# Neural-network predictions for possibly hypothetical materials (not first-principles results)

1L-PdS<sub>2</sub> in contact with Ir(110); ML-r²SCAN+rVV10 with HSE06 band edges (remark: this method failed a lab check); electron barrier: 0.84 eV
1L-SnS<sub>2</sub> in contact with TaN(110); ML-r²SCAN+rVV10 with HSE06 band edges (remark: this method failed a lab check); electron barrier: 0.64 eV
1L-BiOCl in contact with TiSe<sub>2</sub>; ML-r²SCAN+rVV10 with HSE06 band edges (remark: this method failed a lab check); electron barrier: 0.79 eV
1L-ZrNCl in contact with As(0001); ML-r²SCAN+rVV10 with HSE06 band edges (remark: this method failed a lab check); electron barrier: 0.25 eV
1L-Bi<sub>2</sub>Te<sub>3</sub> in contact with Co(10-10); ML-r²SCAN+rVV10 with HSE06 band edges (remark: this method failed a lab check); electron barrier: -0.70 eV
1L-arsenene in contact with Zr(0001); ML-r²SCAN+rVV10 with HSE06 band edges (remark: this method failed a lab check); electron barrier: 1.12 eV
1L-GaTe in contact with ZrC(100); ML-r²SCAN+rVV10 with HSE06 band edges (remark: this method failed a lab check); electron barrier: 0.49 eV
1L-MoSi<sub>2</sub>N<sub>4</sub> in contact with NbN(100); ML-r²SCAN+rVV10 with HSE06 band edges (remark: this method failed a lab check); electron barrier: -0.15 eV
1L-α-In<sub>2</sub>Se<sub>3</sub> (octahedral In down) in contact with Y(0001); ML-r²SCAN+rVV10 with HSE06 band edges (remark: this method failed a lab check); electron barrier: 0.05 eV
1L-MoSSe (Se side down) in contact with Ti(10-11); ML-r²SCAN+rVV10 with HSE06 band edges (remark: this method failed a lab check); electron barrier: 0.94 eV
1L-ZrSe<sub>2</sub> in contact with NbN(100); ML-r²SCAN+rVV10 with HSE06 band edges (remark: this method failed a lab check); electron barrier: 0.21 eV
1L-MoSe<sub>2</sub> in contact with NiSi<sub>2</sub>(111); ML-r²SCAN+rVV10 with HSE06 band edges (remark: this method failed a lab check); electron barrier: 0.70 eV
1L-WSSe (Se side down) in contact with TiTe<sub>2</sub>; ML-r²SCAN+rVV10 with HSE06 band edges (remark: this method failed a lab check); electron barrier: 1.63 eV
1L-BiOI in contact with NbN(100); ML-r²SCAN+rVV10 with HSE06 band edges (remark: this method failed a lab check); electron barrier: -0.77 eV
monolayer InSe on In(001); ML-r²SCAN+rVV10 with HSE06 band edges (remark: this method failed a lab check); electron barrier: 0.14 eV
1L-GaTe in contact with Ag(111); ML-r²SCAN+rVV10 with HSE06 band edges (remark: this method failed a lab check); electron barrier: 0.42 eV
1L-PtSe<sub>2</sub> in contact with Au(100); ML-r²SCAN+rVV10 with HSE06 band edges (remark: this method failed a lab check); electron barrier: 0.86 eV
1L-WSi<sub>2</sub>N<sub>4</sub> in contact with Cu<sub>3</sub>Au(111); ML-r²SCAN+rVV10 with HSE06 band edges (remark: this method failed a lab check); electron barrier: 1.38 eV
1L-PbI<sub>2</sub> in contact with In(001); ML-r²SCAN+rVV10 with HSE06 band edges (remark: this method failed a lab check); electron barrier: -0.20 eV
1L-ZrNCl in contact with NbC(100); ML-r²SCAN+rVV10 with HSE06 band edges (remark: this method failed a lab check); electron barrier: 0.06 eV
1L-MoSSe (S side down) in contact with VSe<sub>2</sub>; ML-r²SCAN+rVV10 with HSE06 band edges (remark: this method failed a lab check); electron barrier: 0.77 eV
1L-MoTe<sub>2</sub> in contact with In(101); ML-r²SCAN+rVV10 with HSE06 band edges (remark: this method failed a lab check); electron barrier: 0.36 eV
1L-WS<sub>2</sub> in contact with Cu(111); ML-r²SCAN+rVV10 with HSE06 band edges (remark: this method failed a lab check); electron barrier: 0.56 eV
monolayer GeS on Ru(10-10); ML-r²SCAN+rVV10 with HSE06 band edges (remark: this method failed a lab check); electron barrier: 0.69 eV
monolayer HfSe2 on Ta2Se; ML-r²SCAN+rVV10 with HSE06 band edges (remark: this method failed a lab check); electron barrier: 0.18 eV
1L-WSi<sub>2</sub>N<sub>4</sub> in contact with PdTe<sub>2</sub>; ML-r²SCAN+rVV10 with HSE06 band edges (remark: this method failed a lab check); electron barrier: 1.73 eV
monolayer PtS2 on Ag(100); ML-r²SCAN+rVV10 with HSE06 band edges (remark: this method failed a lab check); electron barrier: 0.82 eV
1L-WSSe (S side down) in contact with CoSi<sub>2</sub>(111); ML-r²SCAN+rVV10 with HSE06 band edges (remark: this method failed a lab check); electron barrier: 1.10 eV
1L-MoSe<sub>2</sub> in contact with Cu(100); ML-r²SCAN+rVV10 with HSE06 band edges (remark: this method failed a lab check); electron barrier: 0.67 eV
1L-Bi<sub>2</sub>Te<sub>3</sub> in contact with TiN(110); ML-r²SCAN+rVV10 with HSE06 band edges (remark: this method failed a lab check); electron barrier: -0.88 eV
monolayer PbI2 on PtTe2; ML-r²SCAN+rVV10 with HSE06 band edges (remark: this method failed a lab check); electron barrier: 0.13 eV
monolayer WSSe (S side down) on HfSiS; ML-r²SCAN+rVV10 with HSE06 band edges (remark: this method failed a lab check); electron barrier: 0.79 eV